The numbers that follow are not calculations or measurements: all are machine-learned estimates of what the specified method would give. Some random noise has been added.

We report the ML-estimated r2SCAN best-site segregation energy for silicon on a host lattice site at the plane of contact between Ir$_{2}$Si and Ge(110) (remark: an idealized interface) as -1.0 eV.
The ML-estimated r2SCAN interfacial segregation energy (energy at the preferred interface site, taking the semiconductor interior as zero) for a single tantalum interstitial at the Si(111) face beneath a layer of HfH$_{2}$ (relaxed from COD 2310961) (remark: an idealized interface) is about -2.9 eV.
For reference, the ML-estimated r2SCAN segregation energy (dopant energy at the best interface site minus that inside the semiconductor) for indium on the Si sublattice at an interface site in the Dy$_{0.9}$Si$_{0.1}$O$_{1.55}$/SiGe(100) stack (remark: an idealized interface; a learned potential made the glass) is -0.3 eV.
The ML-estimated r2SCAN result for the bulk-to-interface transfer energy (dopant energy at the best interface site minus that in the semiconductor) of a single manganese interstitial at the plane of contact between Cr$_{3}$Ge and SiGe(100) (remark: an idealized interface) is -3.2 eV.
In this work, the interfacial segregation energy (energy at the preferred interface site, taking the semiconductor interior as zero) for Sr on Si(111) with the B_i defect at the interface (remark: an idealized interface) at the ML-estimated r2SCAN level is about -4.1 eV.
The ML-estimated r2SCAN segregation energy (dopant energy at the best interface site minus that inside the semiconductor) for bismuth at a site normally held by Si sitting between the HfZn$_{2}$ film and the Si(110) surface (remark: an idealized interface) is about -1.9 eV.
Evaluating the bulk-to-interface transfer energy (dopant energy at the best interface site minus that in the semiconductor) for interstitial gold at the Sc$_{0.8}$Y$_{0.2}$O$_{1.5}$/Si(100) interface (remark: an idealized interface; a learned potential made the glass) with ML-estimated r2SCAN gives -0.90 eV.
With ML-estimated r2SCAN, the best-site segregation energy (interface minus semiconductor interior) for germanium at a site normally held by Si at the junction of WNi$_{4}$ (relaxed from COD 1523560) and Si(100) (remark: an idealized interface) is about -0.1 eV.
Our ML-estimated r2SCAN estimate of the segregation energy (minimum dopant energy over interface sites minus its energy within the semiconductor) for interstitial iron at an interface site in the ErS/Si(111) stack (remark: an idealized interface) is -1.24 eV.
The ML-estimated r2SCAN result for the dopant segregation energy (best interface site relative to the semiconductor interior, negative if the interface is preferred) of the Be_Si substitutional defect sitting between the YC$_{2}$ (relaxed from COD 1532420) film and the Si(110) surface (remark: an idealized interface) is -2.4 eV.
ML-estimated r2SCAN interfacial dopant segregation energy for Zr$_{0.6}$Tm$_{0.4}$O$_{1.54}$N$_{0.17}$ on Si(100) with an interstitial nitrogen atom at the interface (remark: an idealized interface; a learned potential made the glass): -2.27 eV.
The ML-estimated r2SCAN number for the interfacial segregation energy of the S_i defect at the Si(110) face beneath a layer of ZrMo$_{2}$ (relaxed from COD 1522745) (remark: an idealized interface) is -2.5 eV.
We consider gallium substituting for Si at the PtGe/Si(111) interface (remark: an idealized interface), for which the ML-estimated r2SCAN segregation energy (dopant energy at the best interface site minus that inside the semiconductor) is -0.76 eV.
Method: ML-estimated r2SCAN; property: bulk-to-interface transfer energy (dopant energy at the best interface site minus that in the semiconductor); structure: interstitial hafnium at the interface of Si(100) with an overlayer of Y$_{0.8}$Al$_{0.2}$O$_{1.5}$ (remark: an idealized interface; a learned potential made the glass); value: -2.72 eV.
ML-estimated r2SCAN puts the segregation energy for a single hafnium interstitial at the interface between Mo and SiGe(100) (remark: an idealized interface) at -2.86 eV.
According to ML-estimated r2SCAN, the segregation energy for a single lithium interstitial located at the SiGe(110)/IrGa boundary (remark: an idealized interface) equals about -0.8 eV.
Based on ML-estimated r2SCAN, the interface segregation energy (lowest-energy interface site minus semiconductor bulk site) for aluminum at an interstitial site at the interface of Si(111) with an overlayer of Rh (remark: an idealized interface) is estimated at -2.6 eV.
